Estimates, from a fitted model

For each compound: ML-estimated χ [electron volts]; ML-estimated Debye temperature Θ_D [K]; ML-estimated thermal conductivity [W/m·K]; ML-estimated band-gap energy [electron volts]
NaVSe₄: 4.05, 172, 1.03, 1.3
H₆PdCI₃N: 3.95, 154, 1.43, 1.6
RbCu: 1.93, 119, 25.0, 2.1
CH₅N₂Sn₀.₄Al₀.₆Br₃: 3.43, 179, 1.11, 2.9
EuSnH₅N₂Cl₃ (No. 221): 3.29, 223, 1.09, 2.7
InH₆O₂SeBr₃: 3.45, 172, 1.00, 3.3
Ar0.9Yb0.1: 2.11, 110, 2.06, 5.8
Pm-3m GeH5CBr3N2: 3.56, 183, 1.20, 2.9
OsCl₄: 5.48, 147, 2.61, 1.5
HfBr₄: 3.59, 118, 0.90, 4.0
HgSCl₆: 4.19, 147, 0.67, 3.1